Task: estimate the ML-DFT (r2SCAN) result for orthorhombic HfAgScSe4 (Imma, orthorhombic).
Answer: predicted hydrostatic deformation potential of the gap (dE_g/dlnV) 2.63 eV

Q: What does ML-DFT (r2SCAN) give for monoclinic MoAl2MgO6 (C2/c, monoclinic)?
A: The predicted hydrostatic deformation potential of the gap (dE_g/dlnV) is -0.32 eV.

Task: estimate the ML-DFT (r2SCAN) result for triclinic Sn2MgK3I9O29 (P-1, triclinic).
Answer: predicted hydrostatic deformation potential of the gap (dE_g/dlnV) 0.23 eV

Task: estimate the ML-DFT (r2SCAN) result for monoclinic La11Ba4O20F (P21, monoclinic).
Answer: predicted hydrostatic deformation potential of the gap (dE_g/dlnV) -0.20 eV

Q: What does ML-r²SCAN+rVV10 give for triclinic C16H14AgN4O2S2 (P-1, triclinic)?
A: The predicted hydrostatic deformation potential of the gap (dE_g/dlnV) is 0.57 eV.

Q: What does ML-r²SCAN+rVV10 give for triclinic Ge6H16Cu2N2O12 (P-1, triclinic)?
A: The predicted hydrostatic deformation potential of the gap (dE_g/dlnV) is 0.55 eV.

Q: What does ML-DFT (r2SCAN) give for Mg2Zn[In(OH)4]2(OH)4 (P-1)?
A: The predicted hydrostatic deformation potential of the gap (dE_g/dlnV) is -2.86 eV.

Task: estimate the ML-DFT (r2SCAN) result for ZnZrF5 (C2/c).
Answer: predicted hydrostatic deformation potential of the gap (dE_g/dlnV) -0.10 eV

Task: estimate the ML-r²SCAN+rVV10 result for orthorhombic ordered In2Te1.5Se1.5 (Pmmm, orthorhombic).
Answer: predicted hydrostatic deformation potential of the gap (dE_g/dlnV) 0.28 eV

Q: What does ML-DFT (r2SCAN) give for rhombohedral Sr7GeB6O18 (R-3, rhombohedral)?
A: The predicted hydrostatic deformation potential of the gap (dE_g/dlnV) is -5.73 eV.

Q: What does ML-DFT (r2SCAN) give for monoclinic V3LiO8 (P21/m, monoclinic)?
A: The predicted hydrostatic deformation potential of the gap (dE_g/dlnV) is -0.16 eV.

Task: estimate the ML-DFT (r2SCAN) result for triclinic MnCaF6 (P-1, triclinic).
Answer: predicted hydrostatic deformation potential of the gap (dE_g/dlnV) -0.27 eV

Q: What does ML-r²SCAN+rVV10 give for monoclinic CsRbGePbCl2O2 (C2/m, monoclinic)?
A: The predicted hydrostatic deformation potential of the gap (dE_g/dlnV) is 1.63 eV.

Task: estimate the ML-r²SCAN+U result for tetragonal ZnMn7Ca3GeO17 (I41/acd, tetragonal).
Answer: predicted hydrostatic deformation potential of the gap (dE_g/dlnV) 0.23 eV

Q: What does ML-r²SCAN+rVV10 give for orthorhombic Ga2CaS4 (Fddd, orthorhombic)?
A: The predicted hydrostatic deformation potential of the gap (dE_g/dlnV) is 1.07 eV.

Q: What does ML-DFT (r2SCAN) give for trigonal In3Ti7GePO20 (P3121, trigonal)?
A: The predicted hydrostatic deformation potential of the gap (dE_g/dlnV) is -0.83 eV.

Task: estimate the ML-DFT (r2SCAN) result for orthorhombic HfLiYS4 (Imma, orthorhombic).
Answer: predicted hydrostatic deformation potential of the gap (dE_g/dlnV) 2.30 eV

Task: estimate the ML-DFT (r2SCAN) result for Ho2Zn10Te6O31 (Cmce) (remark: 4f levels left out).
Answer: predicted hydrostatic deformation potential of the gap (dE_g/dlnV) -4.83 eV

Task: estimate the ML-DFT (r2SCAN) result for cubic Hf3Dy4Sm2O15 (Pm-3m, cubic) (remark: 4f levels left out).
Answer: predicted hydrostatic deformation potential of the gap (dE_g/dlnV) 1.07 eV

Q: What does ML-r²SCAN+rVV10 give for monoclinic Sr8H4SeSF16 (C2, monoclinic)?
A: The predicted hydrostatic deformation potential of the gap (dE_g/dlnV) is -2.43 eV.

Q: What does ML-r²SCAN+rVV10 give for monoclinic C7H5RbOS (C2/c, monoclinic)?
A: The predicted hydrostatic deformation potential of the gap (dE_g/dlnV) is 0.84 eV.

Q: What does ML-DFT (r2SCAN) give for MgAsN (C2)?
A: The predicted hydrostatic deformation potential of the gap (dE_g/dlnV) is 0.55 eV.

Task: estimate the ML-DFT (r2SCAN) result for triclinic Ba2N2Se (P-1, triclinic).
Answer: predicted hydrostatic deformation potential of the gap (dE_g/dlnV) 0.39 eV

Q: What does ML-DFT (r2SCAN) give for monoclinic SrTiP6Pb3O24 (P21/m, monoclinic)?
A: The predicted hydrostatic deformation potential of the gap (dE_g/dlnV) is -4.27 eV.

Q: What does ML-DFT (r2SCAN) give for monoclinic Dy3WO9B (C2/c, monoclinic) (remark: 4f levels left out)?
A: The predicted hydrostatic deformation potential of the gap (dE_g/dlnV) is -0.22 eV.

Q: What does ML-DFT (r2SCAN) give for trigonal CdSr7O4F8 (P3m1, trigonal)?
A: The predicted hydrostatic deformation potential of the gap (dE_g/dlnV) is -3.29 eV.

Task: estimate the ML-DFT (r2SCAN) result for Ca3Sc2Sn3O12 (Ia-3d).
Answer: predicted hydrostatic deformation potential of the gap (dE_g/dlnV) -3.17 eV

Q: What does ML-r²SCAN+rVV10 give for monoclinic Zn5SrSe7 (P21/m, monoclinic)?
A: The predicted hydrostatic deformation potential of the gap (dE_g/dlnV) is 0.03 eV.

Q: What does ML-DFT (r2SCAN) give for rock-salt TmN (remark: 4f levels left out)?
A: The predicted hydrostatic deformation potential of the gap (dE_g/dlnV) is 2.54 eV.

Task: estimate the ML-r²SCAN+rVV10 result for triclinic C26H31FO3 (P1, triclinic).
Answer: predicted hydrostatic deformation potential of the gap (dE_g/dlnV) 0.66 eV

Task: estimate the ML-r²SCAN+rVV10 result for orthorhombic ZnK2I4 (Pnma, orthorhombic).
Answer: predicted hydrostatic deformation potential of the gap (dE_g/dlnV) 0.55 eV

Q: What does ML-DFT (r2SCAN) give for rhombohedral VLaBa2O6 (R-3, rhombohedral)?
A: The predicted hydrostatic deformation potential of the gap (dE_g/dlnV) is -1.63 eV.